# Surrogate-model predictions for materials that may not exist (not calculations)

[ML-r2SCAN+rVV10 with HSE06 band edges] Mg2Ca3Si2As6 (P-1), As-on-Si antisite defect (As(Si)), in the growth that favours it most (remark: further charges may be stable): formation energy at the VBM for charge state +1 = 0.7 eV
[ML-r2SCAN with HSE06 band edges] In2BaO4 (P2_1/c), K-on-Ba substitution (K(Ba)), in the growth that favours it most (remark: further charges may be stable): formation energy at the VBM for charge state +1 = 1.5 eV
[ML-r2SCAN with HSE06 band edges] beryllium monoxide (P4_2/mnm), F-on-O substitution (F(O)), in the growth that favours it most (remark: further charges may be stable): formation energy at the VBM for charge state +1 = -4.0 eV
[ML-r2SCAN with HSE06 band edges] CdO (Fm-3m), N on O's site, in the growth that favours it most (remark: further charges may be stable): formation energy at the VBM for charge state +1 = 2.4 eV
[ML-r2SCAN with HSE06 band edges] Ba3BO3As (P6_3/mmc), Sn-on-B substitution (Sn(B)), in the growth that favours it most (remark: further charges may be stable): formation energy at the VBM for charge state +1 = 1.0 eV
[ML-r2SCAN with HSE06 band edges] HfMgN2 (I4_1/amd), Al-on-Hf substitution (Al(Hf)), in the growth that favours it most (remark: further charges may be stable): formation energy at the VBM for charge state +1 = 3.2 eV
[ML-r2SCAN with HSE06 band edges] HfCuNaS3 (Cmcm), Hf-on-Cu antisite defect (Hf(Cu)), in the growth that favours it most (remark: further charges may be stable): formation energy at the VBM for charge state +1 = 2.4 eV
[ML-r2SCAN with HSE06 band edges] Cd3SrO4 (P-43m), O self-interstitial (O(i)), in the growth that favours it most (remark: further charges may be stable): formation energy at the VBM for charge state +1 = 1.3 eV
[ML-r2SCAN with HSE06 band edges] RhZrSb (F-43m), H at an interstitial site (H(i)), in the growth that favours it most (remark: further charges may be stable): formation energy at the VBM for charge state +1 = 0.8 eV
[ML-r2SCAN+rVV10 with HSE06 band edges] ordered Hg0.25Cd0.75S (P-43m), In-on-Cd substitution (In(Cd)), in the growth that favours it most (remark: further charges may be stable): formation energy at the VBM for charge state +1 = -1.2 eV
[ML-r2SCAN+rVV10 with HSE06 band edges] Ag2CdGeSe4 (I-42m), interstitial H, in the growth that favours it most (remark: further charges may be stable): formation energy at the VBM for charge state +1 = 0.8 eV
[ML-r2SCAN with HSE06 band edges] BeMgS2 (I-42d), N-on-S substitution (N(S)), in the growth that favours it most (remark: further charges may be stable): formation energy at the VBM for charge state +1 = 2.3 eV